Q: What does an ML model of a learned potential give for amorphous S73La18Ta9 oxynitride with 9% N?
A: The mass density is 3.84 g cm⁻³.

Q: What does ML-r2SCAN+rVV10 give for 2L-NbTe₂Cl₂ (remark: this method failed a lab check)?
A: The energy per unit area required to separate the layers is 0.247 J/m^2.

Task: estimate the ML-HSE06 result for the ZrSr₂O₄ (0 0 1) surface (space group Pnma) (from the bulk band edges).
Answer: IP 6.00 eV

Q: What does ML-r2SCAN+rVV10 with HSE06 band edges give for orthorhombic SrV₂O₆(100) with a hexagonal Na₃P(10-10) overlayer?
A: The band offset VBM(Na₃P) − VBM(SrV₂O₆) is 3.35 eV.

Q: What does ML-r2SCAN give for Ni₃Ca₂Si₂ (space group C2/m)?
A: The intraband plasma frequency is 3.67 eV.

Q: What does ML-RPBE give for the HfEuO₃Cl (3 1 -2) surface (space group C2/m)?
A: The N adsorption energy (RPBE) is 2.37 eV.

Task: estimate the ML-r2SCAN+U result for a (1 0 0)-oriented surface of nickelous nitrate (Ni(NO₃)₂) (space group Pa-3) (from the bulk band edges).
Answer: IP 8.53 eV

Q: What does ML-r2SCAN+rVV10 give for the Al₂MgTeSeS₂ (10-11) surface (space group R3m)?
A: The surface energy per unit area is 0.62 J/m^2.

Q: What does ML-r2SCAN+rVV10 give for Vac_Ca (q = 0) in Au₃Ca₃As₄ (space group I-43d) (Ca-rich conditions)?
A: The formation energy E_f is 4.25 eV.

Q: What does ML-DD-RSH-CAM give for Vac_O in InScO₃ (space group C2/m) (remark: further charges may be stable)?
A: The E(+/0) - E_VBM is 3.70 eV.

Task: estimate the ML-r2SCAN+rVV10 result for 46.2ZnO–19.4Ga₂O₃–28.7SnO₂–5.6In₂O₃ glass (mol%) (remark: a learned potential made the glass).
Answer: Young's modulus 111 GPa

Q: What does ML-r2SCAN+rVV10 give for Ba2Hg6In3CrOs4O24 (space group R-3)?
A: The shear modulus G is 69 GPa.

Task: estimate the ML-r2SCAN+rVV10 with HSE06 band edges result for monolayer ZrS3 on Ca2N (remark: this method failed a lab check).
Answer: ΦBn 0.19 eV

Task: estimate the ML-r2SCAN result for the (0001) surface of SiS2 (space group P6/mmm).
Answer: IP 6.31 eV

Q: What does ML-RPBE give for the C₁₁H₁₅N₃OS (0 1 0) surface (space group P-1)?
A: The RPBE Ead(CO) is 0.05 eV.

Q: What does ML-r2SCANh give for TaBi₂YO₇ (space group Imma)?
A: The E_f is -2.45 eV/atom.